This document contains no calculations or measurements, only machine-learned estimates of what each named method would give. Some random noise has been added.

Our ML-predicted HSE06 estimate of the neutral binding energy (referenced to the two isolated neutral defects, positive if pairing is favoured) for a defect pair in SiO2 with the Hf interstitial next to a single Pd interstitial is about 3.0 eV.
Evaluating the binding energy (neutral pair relative to its separate neutral parts, positive if bound) for Co on the Ga sublattice in the first coordination shell of an extra S atom between lattice sites in crystalline InGaZnO4, with Ga and Zn ordered in rows with ML-predicted HSE06 gives 2.43 eV.
In the case of the nearest-neighbour pair of substitutional P on the F site and substitutional Bi on the F site in CaF2 (Fm-3m), the pair binding strength (energy by which the neutral pair lies below its separate neutral constituents) from ML-predicted HSE06 is about 3.21 eV.
With exchange and correlation described by ML-predicted HSE06, the pair dissociation energy (energy needed to split the neutral pair into isolated neutral defects) for Sb at a site normally held by Zn and an extra F atom between lattice sites side by side in ZnS is 3.9 eV.
System: an interstitial S atom captured by a single Sb vacancy in zinc-blende GaSb; functional: ML-predicted HSE06; neutral-state binding energy: about 3.7 eV.
ML-predicted HSE06 puts the pair binding energy (neutral charge states, negative if unbound) for a pair of adjacent defects in tetragonal SrTiO3 comprising one Cu atom in place of a host Sr atom and a single Co interstitial at about 3.7 eV.
If you need the binding energy for a complex of vanadium occupying one Ti site and substitutional Nb on the Sr site at nearest-neighbour separation in tetragonal SrTiO3 (remark: all defects neutral), ML-predicted HSE06 gives 0.7 eV.
For the nearest-neighbour configuration of substitutional Be on the In site and Re at a site normally held by In in In0.5Ga0.5As, with In and Ga in alternate (001) planes (the real alloy is mostly random), the ML-predicted HSE06 neutral binding energy (referenced to the two isolated neutral defects, positive if pairing is favoured) is about 0.1 eV.
Density functional theory with ML-predicted HSE06 puts the pair binding strength (energy by which the neutral pair lies below its separate neutral constituents) for the nearest-neighbour configuration of a single Mn interstitial and an interstitial Ti atom in 3C-SiC at about 2.5 eV.
[ML-predicted HSE06] The pair binding energy (energy of the isolated neutral defects minus that of the neutral pair) for a pair of adjacent defects in bulk 2H-WSe2 comprising an extra Cr atom between lattice sites and the Ga_W substitutional defect is about 2.80 eV.
With exchange and correlation described by ML-predicted HSE06, the neutral-pair binding energy (positive when the pair is more stable than its separate neutral parts) for the nearest-neighbour configuration of vanadium at a site normally held by Te and a single Na atom replacing Te in monolayer MoTe2 is 0.7 eV.
With exchange and correlation described by ML-predicted HSE06, the binding energy (cost of moving the two defects far apart, all species neutral) for the nearest-neighbour pair of one Co atom in place of a host C atom and the W interstitial in C is about 4.4 eV.
The ML-predicted HSE06 functional places the pair dissociation energy (energy needed to split the neutral pair into isolated neutral defects) for a defect pair in quartz-type GeO2 with S occupying one O site next to P occupying one Ge site at -0.4 eV.
Turning to a complex of an interstitial N atom and Zr on the Ca sublattice at nearest-neighbour separation in CaF2 (Fm-3m), the ML-predicted HSE06 neutral-pair binding energy (positive when the pair is more stable than its separate neutral parts) amounts to 6.0 eV.
